Formula & Space group & Case & Functional & Remark & Result \\
\hline
Co(0001)/monolayer phosphorene junction & - & - & ML-r2SCAN+rVV10 with HSE06 band edges & this method failed a lab check & barrier height Φ$_{Bn}$ 0.57 eV \\
nickel containing dissolved ruthenium at 800 kelvin & - & - & ML-r²SCAN & - & GB segregation free energy -0.23 eV \\
a-B$_{71}$P$_{29}$ & - & - & ML-r²SCAN & a learned potential made the glass & energy of formation ΔE$_{f}$ -0.07 eV/atom \\
Ca$_{2}$GeMg$_{2}$Si & P4mm, tetragonal & Si-site N & ML-r2SCAN with HSE06 band edges & further charges may be stable & (+/0) donor level above the valence band 0.36 eV \\
AlMg$_{3}$Zr$_{2}$ & P$\bar{3}$1m, trigonal & - & ML-r²SCAN & - & bare plasma frequency ω$_{pl}$ 3.18 eV \\
KTaO$_{3}$/Ca$_{0.5}$Pb$_{0.5}$Hf$_{0.5}$Ge$_{0.5}$O$_{3}$ heterojunction, (001) orientation, at the in-plane lattice constant of NdGaO$_{3}$ & - & - & an ML model of a dielectric-dependent hybrid + SOC & this method failed a lab check & barrier height for holes going from KTaO$_{3}$ to Ca$_{0.5}$Pb$_{0.5}$Hf$_{0.5}$Ge$_{0.5}$O$_{3}$ -1.38 eV \\
Co$_{2}$Ge$_{9}$Pd$_{2}$Rh$_{5}$ & I$\bar{4}$2m, tetragonal & - & ML-r²SCAN & - & bare plasma frequency ω$_{pl}$ 3.01 eV \\
Ca$_{3}$MgO$_{16}$Te$_{4}$ & P2, monoclinic & - & ML-r²SCAN & - & electronic contribution to the dielectric constant 3.35 \\